Values estimated by a neural network for possibly hypothetical materials (not calculations).

Within ML-r²SCAN, Bi3 Lu3 Ni1 Pt2 (R-3m, No. 166) is found to have a bulk modulus of 96 GPa.